Surrogate-model predictions for real and hypothetical materials

[ML-DFT-r2SCAN] Se₄Mg₃Pt₂ in No. 12: elastic constant (C66) = 30.4 GPa
[ML-r²SCAN+U] As₁₆O₄₁ in No. 1: elastic constant (C66) = 73.4 GPa
[ML-DFT-r2SCAN] Ba₂AuS₃Ge₄ in No. 1: elastic constant (C66) = 23.6 GPa
[ML-DFT-r2SCAN] Y4Ru3Cu in Pmm2: elastic constant (C66) = 34.1 GPa
[ML-r²SCAN+rVV10] K₈PN₂ in No. 12: elastic constant (C66) = 1.0 GPa
[ML-r²SCAN+rVV10] C₃Li₅Br₃MnN₂ in No. 15: elastic constant (C66) = 13.9 GPa
[ML-r²SCAN+rVV10] Rb2AgP in Cmcm: elastic constant (C66) = 7.6 GPa
[ML-DFT-r2SCAN] CaScSn in No. 129: elastic constant (C66) = 44.3 GPa
[ML-DFT-r2SCAN] MgTi₁₁Mo₂N₁₄ in No. 12: elastic constant (C66) = 185.3 GPa
[ML-DFT-r2SCAN] Ti₆Mn₃Al₆Zn₃Ni₅ in No. 82: elastic constant (C66) = 83.0 GPa
[ML-r²SCAN+rVV10] La₆AsP₃S₂ in No. 12: elastic constant (C66) = 37.4 GPa
[ML-DFT-r2SCAN] CsK₃Ge₂W₂O₁₂ in No. 2: elastic constant (C66) = 17.7 GPa